compound & space group & system & method & remark & result \\
\hline
half-Heusler YNiSb & - & - & ML-r2SCAN meta-GGA & without LO-TO splitting & highest optical phonon frequency at Γ 188 1/cm \\
amorphous Y0.6Nb0.4O1.9 on InGaP2 & - & - & ML-r²SCAN with hybrid band edges & a learned potential made the glass; this method failed a lab check & electron barrier height 1.2 eV \\
MnBe6C2N2 & R-3m, no. 166 & - & ML-r2SCAN meta-GGA & - & clamped-ion permittivity ε∞ computed with the r2SCAN functional 6.4 \\
TbMgAl5O10 & Ibam, no. 72 & temperature: 300 K & ML-r2SCAN meta-GGA & - & κL (isotopically pure) 6 W/mK \\
Al3Ag3GeTe6S2 & P1, no. 1 & - & ML-r2SCAN meta-GGA & - & clamped-ion permittivity ε∞ computed with the r2SCAN functional 8 \\
monolayer GaSe/TiN(100) interface & - & - & ML-r²SCAN+rVV10 with HSE06 band edges & this method failed a lab check & electron Schottky barrier 0.3 eV \\
TaNb2Zn & P4/mmm & (211) surface & ML-r2SCAN meta-GGA & - & surface energy γ 2.3 J/m² \\
BiV3O9 & C2221, no. 20 & - & ML-DD-r²SCANH with spin-orbit coupling & - & estimated bandgap 4.5 eV \\
Ti4MnGeO10 & Cmc21, no. 36 & (100) face & ML-r2SCAN meta-GGA & - & E_vac − E_VBM 5.2 eV \\
NbZn2Tc & Pmmn, no. 59 & (213) face & ML-r2SCAN meta-GGA & - & surface energy γ 1.9 J/m² \\
zirconium triselenide (ZrSe3) & P21/m, no. 11 & neutral missing Zr atom, Zr-rich growth conditions & ML-r²SCAN+rVV10 & - & ΔEf 7.1 eV \\
Ti5Co4Pt & P4/mmm, no. 123 & - & ML-r2SCAN meta-GGA & - & Drude plasma frequency 3.6 eV \\
MgSe/InxGa1−xP (x = 0.8125) heterojunction on InP(001) & - & - & ML-HSE06 with spin–orbit coupling & this method failed a lab check & ΔEv (first layer relative to the second layer) -1.4 eV \\
Zn28Ga3Cu9Ag7 & R3m, no. 160 & - & ML-r2SCAN meta-GGA & - & Drude plasma frequency 4.8 eV \\
BaFe2P2 & I4/mmm, no. 139 & (101) face & ML-r2SCAN meta-GGA & - & work function Φ 3.9 eV \\
metallic rhodium (Rh) & - & Ba at infinite dilution & ML-r2SCAN meta-GGA & - & solution energy referenced to the solute's elemental chemical potential 4.1 eV \\
CaPdZn4 & F-43m, no. 216 & - & ML-r2SCAN meta-GGA & - & estimated bandgap 0.0 eV \\
glassy As–Te–Se (40 at.% As, 24 at.% Te and 36 at.% Se) & - & - & ML-r²SCAN with HSE06's shift & a learned potential made the glass; this method failed a lab check & estimated optical gap E_opt from Tauc extrapolation 1.1 eV \\
Y3Cu3Sn15BOs & Pmmm, no. 47 & (110) face & ML-RPBE & - & RPBE adsorption energy of H -0.2 eV \\
Zr2Sc3WO12 & P212121 & - & ML-r²SCAN+U & - & estimated bandgap 0.9 eV \\
YOs2O6 & Cmcm, no. 63 & (110) face & ML-r2SCAN meta-GGA & - & surface energy γ 1.4 J/m² \\
Mg3ScRuO6 & Pmm2, no. 25 & - & ML-HSE06 hybrid DFT & - & estimated bandgap 1.8 eV \\
BaCaGd4O8 & Pmc21 & - & ML-PBE0 & - & εs 23 \\
Zr3Ta2Al3Pt6 & Pm-3m, no. 221 & - & ML-r2SCAN meta-GGA & - & orientation-averaged linear expansion coefficient α(300 K) 8 10⁻⁶/K \\